Estimates for ideal, clean interfaces

Crystal	Theory	Remark	Ideal work of separation [J/m^2]
I4/mmm TiAl3(001) on P4/mmm TiAl(110)	estimated r²SCAN+rVV10	-	3.2
orthorhombic BaSiO3(001) covered by orthorhombic V6Si5(010)	estimated r²SCAN+rVV10	this method failed a lab check: work of separation	0.7
Cu(001) on Ga2O3(11−20) (corundum structure)	estimated r²SCAN+rVV10	this method failed a lab check: a work of adhesion's change between two substrates	1.5
cubic ZnS(110) covered by trigonal Ti2O(0001)	estimated r²SCAN+rVV10	this method failed a lab check: work of separation	2.7
P4/mmm MnPd(001) on Pm-3m RbAu(100)	estimated r²SCAN+rVV10	this method failed a lab check: work of separation	1.6
tetragonal AlGaAs2(100) [zincblende (110)] covered by cubic Cu3TaSe4(110)	estimated r²SCAN+rVV10	-	0.8
rhombohedral RbHoS2(0001) covered by vacancy-ordered double perovskite Cs2ZrCl6(111)	estimated r²SCAN+rVV10	-	0.2
Fm-3m ScAs(100) on Pm-3m AuZn(111)	estimated r²SCAN+rVV10	-	1.4
Fm-3m Au(110) on P4/mmm CuAu(001)	estimated r²SCAN+rVV10	-	3.3
hexagonal BaNiO3(11-20) covered by rhombohedral Ga2O3(10-11)	estimated r²SCAN+rVV10	-	1
TiSi2-type RuAl2(001) covered by cubic Li2S(110)	estimated r²SCAN+rVV10	-	0.9
hexagonal TaSi2(10-10) covered by fcc Co(111)	estimated r²SCAN+rVV10	-	4.1